# Neural-network predictions for known or invented materials

ML-HSE06 run on SrCuPO₅H (space group C2) finished: estimated Eg = 3.86 eV
ML-HSE06 run on WBa₄O₆ (space group C222₁) finished: estimated Eg = 1.11 eV
ML-HSE06 run on C₁₆H₂₀Cl₂N₄O₄ (space group C2) finished: estimated Eg = 3.95 eV
ML-G0W0 with spin-orbit coupling run on CuBaSi₂As₃ (space group Pnma) finished: estimated Eg = 1.16 eV